Estimates, from a fitted model

For each compound: ML-estimated band gap [electron volts]; ML-estimated melting point [K]; ML-estimated static dielectric constant; ML-estimated bulk modulus [GPa]; ML-estimated formation enthalpy [eV/atom]
Ce₂N₂S is 1.83 2083 25 119 -2.01
Li₀.₅GePb₁.₇₅S₃.₉Te₀.₁ is 1.93 1008 36 34.1 -0.60
CsDyHg₀.₅Zn₀.₅S₃ is 3.05 1409 12 36.3 -1.62
RbPrGeS4 (P212121) is 3.20 1272 11 24.9 -1.49
HfSeS is 1.51 1685 27 37.4 -1.63
Ba6TaS9Sb7O10 is 2.18 1206 22 35.9 -1.86
Ba2GeSb2 is 0.46 1319 19 34.4 -0.91
FeGaZn₁.₉₅Co₀.₀₅O₅ (P6₃/mmc) is 2.36 1684 13 173 -1.90
RbNbPbS₄ is 1.84 1053 28 22.2 -1.00
Be₂.₄Zn₀.₆Sb₂ is 0.59 1221 20 65 -0.02
Zn₀.₈₆Hg₀.₁₄Se is 1.75 1499 11 62 -0.76
Cs₀.₉₇Rb₀.₀₃BiS₂ (C2/c) is 1.59 972 23 17.6 -0.80
Ga3O1.97Se1.03 is 2.56 1351 9 63 -1.55
Sr₂MgWS₆ is 1.70 1471 16 60 -1.51
Sn₂H₆Se is 3.41 338 9 9.2 0.07
PrCrN₃ is 1.02 1836 28 167 -0.98
Ba₃Sn₀.₉Sb₂.₁Se₈ is 0.94 1151 35 35.1 -1.18
CsTi₁.₀₇W₀.₉₃O₆ is 3.17 1525 26 89 -2.66
NaBiSO (P4/nmm) is 1.45 1039 46 47.9 -1.15
Cs₀.₄Na₀.₆Tl₀.₉Cl₃ is 2.73 610 9 17.2 -1.46
Ag₂CdGeS₁.₆Se₂.₄ is 1.79 1064 10 51 -0.38
Ba₃Mg₃B₂Pb₃O₁₅ is 2.33 1504 13 99 -2.37
Ni₂GeO₃.₆Se₀.₄ is 3.02 1738 10 173 -1.48
CeTl₂As₂Se₇ is 1.22 805 22 25.7 -0.60
Ga0.9B0.1N is 3.51 1989 10 211 -0.73
Ca₀.₉Ba₀.₁SnN₂ is 2.28 1728 21 132 -0.65
CsYCdTe₃ is 1.82 1339 12 19.7 -1.23
LiCaCO3F is 7.10 1339 10 62 -2.68
SrS0.85Mo0.15O4 is 4.02 1264 10 62 -2.45
Zn₂As₀.₅P₀.₅N₃ is 3.34 1626 11 175 -0.44
Ce(AgS)₃ is 1.54 1315 15 54 -0.93
NaCo(WO₄)₂ is 2.38 1395 13 99 -2.06